Estimates, from a fitted model

# ML-estimated band gap [electronvolts]; ML-estimated thermal conductivity λ [W/m·K]; ML-estimated shear modulus μ [GPa]
Ge₀.₂Te₀.₁Pb₀.₈Se₀.₉: 0.39 0.54 19
O11 Rb2 Sr1 W3: 3.67 1.21 33
Sr₁.₄Eu₀.₆GeSe₄: 2.02 0.80 18
Rb3Bi2F9: 4.77 0.75 16
Cl1 Gd1 S1: 3.41 1.40 27
Cu₈Ge₀.₉₄Ca₀.₀₆S₆: 1.44 0.92 29
Sr2LaTaO6: 4.58 1.85 60
H1 N1 O3: 4.77 2.07 8